Machine-learning estimates, not calculations

Within estimated hybrid DFT (HSE06), Be(Ge)-Sn(Ge) in zinc-blende Si₀.₅Ge₀.₅ (an ordered alloy) is found to have a binding energy of the complex for Be(Ge)′′ + Sn(Ge)× ⇌ (Be(Ge)-Sn(Ge))′′ (positive means attraction) of 0.04 eV.
Within estimated hybrid DFT (HSE06), Ga(Te)-Liᵢ in CdTe is found to have a binding energy of the complex for Ga(Te)• + Liᵢ• ⇌ (Ga(Te)-Liᵢ)•• (positive means attraction) of -0.02 eV.
Mo(Hf)-Vac(Si) in zircon-type HfSiO₄ was studied in estimated hybrid DFT (HSE06), where its binding energy of the complex for Mo(Hf)× + Vac(Si)′′′′ ⇌ (Mo(Hf)-Vac(Si))′′′′ (positive means attraction) equals 0.41 eV.
Mg on W's site next to Re on W's site in 2H-WSe2 in P63/mmc was studied in ML-hybrid DFT (HSE06), where its binding energy of the complex for Mg(W)′ + Re(W)• ⇌ (Mg(W)-Re(W))× (positive means attraction) equals 0.65 eV.
Mn(Al)-Hᵢ in AlN was studied in estimated hybrid DFT (HSE06), where its binding energy of the complex for neutral pair from neutral constituents (positive means attraction) equals 3.09 eV.
N(O)-O(Si) in low quartz (SiO₂) was studied in ML-predicted hybrid DFT (HSE06), where its binding energy of the complex for N(O)× + O(Si)× ⇌ (N(O)-O(Si))× (positive means attraction) equals 2.98 eV.
Al(Si)-Ni(Si) in zircon (ZrSiO₄) was studied in ML-predicted hybrid DFT (HSE06), where its binding energy of the complex for EF at midgap (positive means attraction) equals -0.49 eV.
Lu(Hf)-Vac(Hf) in monoclinic HfO₂ in #14 was studied in ML-hybrid DFT (HSE06), where its binding energy of the complex for Lu(Hf)′ + Vac(Hf)× ⇌ (Lu(Hf)-Vac(Hf))′ (positive means attraction) equals 0.25 eV.